| Compound | Method | Density ρ [g cm⁻³] |
|---|---|---|
| amorphous Si70Ta19Al11 oxynitride with 27% N | an ML model of a learned potential | 3.6 |
| amorphous Ta36Al34Si30 oxynitride with 7% N | an ML model of a learned potential | 4.5 |
| amorphous Ga–Ge–As–Te (12 at.% Ga, 5 at.% Ge, 40 at.% As and 43 at.% Te) | an ML model of a learned potential | 5.1 |
| amorphous As24Se54Te22 | an ML model of a learned potential | 4.6 |
| amorphous La-Si-O-N (cation ratio La:Si = 62:38, N/(N+O) = 0.29) | an ML model of a learned potential | 5.2 |
| amorphous Si38Ta35Al27 oxynitride with 20% N | an ML model of a learned potential | 4.6 |
| amorphous Ta52Al33Ir15 oxynitride with 33% N | an ML model of a learned potential | 6.1 |
| amorphous Si-La-Al-O-N (cation ratio Si:La:Al = 46:46:8, N/(N+O) = 0.36) | an ML model of a learned potential | 4.8 |
| amorphous Ge50Si14As6Se30 | an ML model of a learned potential | 4.4 |
| amorphous Se20Ge6Te74 | an ML model of a learned potential | 5.4 |
| amorphous As27Sb23Se50 | an ML model of a learned potential | 4.8 |
| amorphous Si59Al32Ta9 oxide | an ML model of a learned potential | 2.8 |